Machine-learning estimates for known or invented materials (not calculations).

We ran ML-DFT-r2SCAN on BaBe<sub>3</sub>ScAlO<sub>7</sub> (P1, #1) and found that its energy offset between the first and second valence bands is 0.036 eV.
We ran ML-r2SCAN+rVV10 on RbSSiAs (Pnma, #62) and found that its energy offset between the first and second valence bands is 0.004 eV.
When SrAg<sub>4</sub>Se<sub>3</sub> (Cmcm, #63) is calculated with ML-DFT-r2SCAN, the energy offset between the first and second valence bands is 0.080 eV.
We ran ML-r2SCAN+rVV10 on RbBaBr<sub>3</sub> (R-3, #148) and found that its energy offset between the first and second valence bands is 0.002 eV.
We ran ML-r2SCAN+rVV10 on C<sub>6</sub>H<sub>10</sub>Cl<sub>6</sub>O<sub>2</sub> (P2<sub>1</sub>/c, #14) and found that its energy offset between the first and second valence bands is 0.000 eV.
When Sn<sub>2</sub>TaO<sub>6</sub> (C2/m, #12) is calculated with ML-r2SCAN+rVV10, the energy offset between the first and second valence bands is 1.940 eV.
We ran ML-r2SCAN+U on SnScF<sub>6</sub> (R-3, #148) and found that its energy offset between the first and second valence bands is 2.244 eV.
We ran ML-DFT-r2SCAN on GeLaAgSe<sub>3</sub> (Pnma, #62) and found that its energy offset between the first and second valence bands is 0.002 eV.
When NaLi<sub>2</sub>IrH<sub>6</sub> (P-42m, #111) is calculated with ML-DFT-r2SCAN, the energy offset between the first and second valence bands is 0.003 eV.
When Cr<sub>2</sub>H<sub>20</sub>Se<sub>11</sub>S<sub>11</sub>O<sub>6</sub> (P1, #1) is calculated with ML-r2SCAN+rVV10, the energy offset between the first and second valence bands is 0.169 eV.
We ran ML-r2SCAN+rVV10 on Cs<sub>2</sub>KErAs<sub>2</sub> (Ibam, #72) and found that its energy offset between the first and second valence bands is 0.484 eV.
We ran ML-DFT-r2SCAN on CsK<sub>2</sub>NpO<sub>5</sub> (Immm, #71) and found that its energy offset between the first and second valence bands is 0.066 eV.
We ran ML-DFT-r2SCAN on CaMg<sub>24</sub>Be<sub>7</sub>S<sub>32</sub> (I-42m, #121) and found that its energy offset between the first and second valence bands is 0.002 eV.
We ran ML-DFT-r2SCAN on MgAu<sub>2</sub>(SeO<sub>4</sub>)<sub>4</sub> (C2/m, #12) and found that its energy offset between the first and second valence bands is 0.050 eV.
When Ba<sub>2</sub>BN<sub>2</sub>F (R-3m, #166) is calculated with ML-DFT-r2SCAN, the energy offset between the first and second valence bands is 0.014 eV.
When Y2O2S (Ibam) is calculated with ML-r2SCAN+rVV10, the energy offset between the first and second valence bands is 0.335 eV.
We ran ML-r2SCAN+rVV10 on Ge<sub>14</sub>H<sub>9</sub>Cl<sub>2</sub>MoO (P2<sub>1</sub>, #4) and found that its energy offset between the first and second valence bands is 0.009 eV.
We ran ML-r2SCAN+rVV10 on Rb<sub>2</sub>ZnCl<sub>4</sub> (Pna2<sub>1</sub>, #33) and found that its energy offset between the first and second valence bands is 0.001 eV.
We ran ML-DFT-r2SCAN on SrNdAlGeO6 (P4/n) and found that its energy offset between the first and second valence bands is 0.000 eV.
We ran ML-r2SCAN+rVV10 on Bi<sub>2</sub>Po<sub>2</sub>S (R-3m, #166) and found that its energy offset between the first and second valence bands is 0.690 eV.
When Cs2HfTeO6 (Fm-3m) is calculated with ML-DFT-r2SCAN, the energy offset between the first and second valence bands is 0.000 eV.
When RbCu<sub>2</sub>TaTe<sub>4</sub> (Ama2, #40) is calculated with ML-r2SCAN+rVV10, the energy offset between the first and second valence bands is 0.068 eV.
We ran ML-r2SCAN+rVV10 on Se<sub>22</sub>H<sub>24</sub>N<sub>2</sub>O<sub>6</sub>Te (P1, #1) and found that its energy offset between the first and second valence bands is 0.141 eV.
We ran ML-DFT-r2SCAN on In<sub>2</sub>Ta<sub>2</sub>O<sub>7</sub> (P2<sub>1</sub>/c, #14) and found that its energy offset between the first and second valence bands is 0.003 eV.